Output of a DFT surrogate for known or invented materials:

[ML-r²SCAN] Rh₇SnZn₆Sc₂ [R-3m, No. 166]: interband imaginary permittivity ε″ at 1.5 eV = 24.2
[ML-r²SCAN] hexagonal dysprosium(III) hydride: interband imaginary permittivity ε″ at 1.5 eV = 0.490
[ML-r²SCAN] Ga₈Pd₃La₃ [Immm, No. 71]: interband imaginary permittivity ε″ at 1.5 eV = 32.9
[ML-r²SCAN] La2Pd2Cu [Immm]: interband imaginary permittivity ε″ at 1.5 eV = 20.9
[ML-r²SCAN] V₃Zr₂Si [P6₃/mmc, No. 194]: interband imaginary permittivity ε″ at 1.5 eV = 32.2
[ML-r²SCAN] Y3Pd4Cu2 [C2/m]: interband imaginary permittivity ε″ at 1.5 eV = 17.2
[ML-r2SCAN+rVV10] Sr14Ca21As15 [P4/mcc]: interband imaginary permittivity ε″ at 1.5 eV = 4.62
[ML-r²SCAN] MoNi9Ge2 [P3m1]: interband imaginary permittivity ε″ at 1.5 eV = 44.8